Surrogate-model predictions

Na(110) on La-ended La2SiO5(010) (X1 oxyorthosilicate structure) by estimated r²SCAN+rVV10 (remark: this method failed a lab check: a work of adhesion's change between two substrates) -> work of separation 0.49 J/m²
Pm-3m PaIr3(110) on Pnma LaInO3(001) by estimated r²SCAN+rVV10 (remark: this method failed a lab check: work of separation) -> work of separation 3.01 J/m²
Fd-3m PrMg2(110) on R-3m CuGaO2(01-12) by estimated r²SCAN+rVV10 (remark: this method failed a lab check: work of separation) -> work of separation 2 J/m²
film of cubic Nb₃Sn(110) on kesterite Cu₂ZnSnS₄(001) by estimated r²SCAN+rVV10 (remark: this method failed a lab check: work of separation) -> work of separation 3.66 J/m²
film of hexagonal La(0001) on rhombohedral RbNdO₂(0001) by estimated r²SCAN+rVV10 (remark: this method failed a lab check: work of separation) -> work of separation 0.35 J/m²
film of perovskite Ti₃AlN(110) on cubic TiPtGe(110) by estimated r²SCAN+rVV10 (remark: this method failed a lab check: work of separation) -> work of separation 3.97 J/m²
P21/c Ba2TiO4(010) on P63mc AlN(10-10) by estimated r²SCAN+rVV10 -> work of separation 1.28 J/m²
film of fcc Pb(100) on columbite MgNb₂O₆(110) by estimated r²SCAN+rVV10 (remark: this method failed a lab check: work of separation) -> work of separation 0.47 J/m²
film of hexagonal Zr(0001) on palmierite-type Ba₃V₂O₈(0001) by estimated r²SCAN+rVV10 (remark: this method failed a lab check: work of separation) -> work of separation 1.31 J/m²
film of hexagonal Hf₂S(0001) on cubic LaMg(100) by estimated r²SCAN+rVV10 -> work of separation 2.79 J/m²
film of hexagonal Hf₅Ge₃(0001) on hexagonal WB₂(0001) by estimated r²SCAN+rVV10 -> work of separation 4.46 J/m²
Pmn21 Cu2ZnSiS4(010) on R-3m RbDyS2(0001) by estimated r²SCAN+rVV10 -> work of separation 0.21 J/m²
Im-3m Ta(110) on Pm-3m TiRe(111) by estimated r²SCAN+rVV10 -> work of separation 5.17 J/m²
film of hexagonal LaCu₂(0001) on tetragonal TaO₂(101) by estimated r²SCAN+rVV10 -> work of separation 1.76 J/m²
P6/mmm ThNi2(10-10) on Fm-3m TiN(100) by estimated r²SCAN+rVV10 -> work of separation 2.56 J/m²
film of TaN(112̄0) (P6̄m2) on β′-NbRu(101) by estimated r²SCAN+rVV10 -> work of separation 4.18 J/m²
film of oP₁₀-CrB₄(001) on hexagonal K₃Sb(0001) by estimated r²SCAN+rVV10 (remark: this method failed a lab check: work of separation) -> work of separation 0.81 J/m²
film of monoclinic PbTi₃O₇(001) on hexagonal ZnS(0001)B by estimated r²SCAN+rVV10 -> work of separation 0.67 J/m²
film of trigonal Ta₂C(0001) on tetragonal InGaSb₂(100) [zincblende (110)] by estimated r²SCAN+rVV10 (remark: this method failed a lab check: work of separation) -> work of separation 2.67 J/m²
Fm-3m LuS(100) on R-3m BaSiF6(11-20) by estimated r²SCAN+rVV10 (remark: this method failed a lab check: work of separation) -> work of separation 0.58 J/m²
film of monoclinic MoO₂(010) on perovskite Ti₃AlN(100) by estimated r²SCAN+rVV10 -> work of separation 2.78 J/m²
film of tetragonal BaMoO₄(112) on cubic Si(100) by estimated r²SCAN+rVV10 -> work of separation 1 J/m²
Fm-3m Cs2PbCl6(110) on Fm-3m RbI(110) by estimated r²SCAN+rVV10 -> work of separation 0.28 J/m²
film of rhombohedral Cs₂O(101̄4) on monoclinic BiS₂(101̄) by estimated r²SCAN+rVV10 -> work of separation 0.99 J/m²